A fitted model's guesses for materials that may not exist (not calculations).

Task: estimate the ML-HSE06 result for a palladium atom occupying a cesium lattice site in CsOCu·3H$_2$O (No. 14) (remark: further charges may be stable).
Answer: (+/0) defect level above the top of the valence band 1.58 eV

Q: What does ML-r²SCAN with HSE06 band edges give for Fe on H's site in C13H19NO7 (P21) (remark: further charges may be stable)?
A: The (+/0) defect level above the top of the valence band is 2.20 eV.

Q: What does ML-HSE06 give for an iodine atom occupying a selenium lattice site in TePSe (No. 198) (remark: further charges may be stable)?
A: The (+/0) defect level above the top of the valence band is 0.81 eV.

Q: What does ML-r²SCAN+rVV10 with HSE06 band edges give for interstitial H in Ag2In2Se3S (C2) (remark: further charges may be stable)?
A: The (+/0) defect level above the top of the valence band is 1.11 eV.